Estimates, from a fitted model

Columns: ML-estimated bandgap [eV]; ML-estimated temperature of fusion [kelvins]; ML-estimated room-temperature thermal conductivity [W/(m K)]; ML-estimated enthalpy of formation ΔH_f [eV/atom]
Mg₀.₉₅Li₀.₀₅Cr₂O₄ | 3.09 2586 9.7 -2.64
ZnGaAlSe₄ | 2.93 1408 2.73 -0.92
GaSe₀.₅₁S₀.₄₉ | 2.30 1199 8.7 -0.97
Cd₀.₉₉Fe₀.₀₁S | 2.50 1652 10.7 -0.77
CaFeTeO | 1.63 1603 3.04 -1.67
Ba₂Na₂S₅Zr | 2.56 1631 0.98 -1.97
Bi7S5F11 | 2.23 889 1.01 -1.69
Ti₂.₃V₀.₇O₅ | 0.20 1965 3.52 -3.10
LiCdN | 1.02 1249 9.2 -0.21
Sm₂GeTe₃.₇S₀.₃ | 0.72 1385 0.60 -1.21
AgBiCl₄ | 2.96 634 0.334 -0.90
CuBaInTe₃ | 1.14 1140 0.73 -0.90
Cs₀.₉₅Rb₀.₀₅Er₂Ag₃S₅ | 2.35 1378 0.61 -1.36
RuAsSe | 0.99 1534 10.9 -0.49
Cu₀.₄Eu₀.₆S | 1.45 1516 1.73 -1.68
K₂Gd₂Bi₂O₉ | 2.48 1606 2.28 -2.18
K9Bi13Se24 | 0.82 1052 0.77 -0.68
KLi₆Ta₀.₉₄Sb₀.₀₆O₆ | 5.04 1403 2.35 -2.42
S2Si0.99Ge0.01 | 3.65 1245 6.8 -0.86
Si₁.₄Ge₀.₆H₂O₃ | 6.33 566 2.42 -1.85
P-3m1 Eu₀.₀₆Gd₁.₉₄SO₂ | 4.57 2340 5.1 -3.60
CsMo₂O₈Ti | 3.05 1293 1.92 -2.40
InHg₇S₆Cl₄.₈Br₀.₂ | 2.46 794 0.426 -0.57
Ga₁.₁Cu₁.₃Se₁.₇ | 1.60 1232 3.40 -0.50
Cs₂AgBi₀.₈₅Sb₀.₁₅Br₆ | 2.14 818 0.345 -1.25
Rb₂SeBr₆ | 2.05 875 0.56 -1.03
Na3LaCl6 | 6.49 854 1.04 -2.35
Mg₀.₈₈Fe₀.₁₂O | 3.91 2226 7.8 -2.88
Y3As0.7Sb0.3O7 | 4.79 2146 2.21 -3.29
RbAg₅Se₂.₈₈S₀.₁₂ | 0.84 1050 0.206 -0.37
Cu₈SnTe₆ | 0.63 1116 1.09 -0.17
Rb2ZnGe3Te8 | 1.08 799 0.64 -0.46